formula; symmetry; functional; remark; result
Zr0.66Sr0.34O1.468N0.128 glass; -; ML-r²SCAN+rVV10; a learned potential made the glass; formation energy -3.38 eV/atom
triclinic Te3SO8; No. 2; ML-r²SCAN and r²SCAN+rVV10; -; electronic permittivity 4.27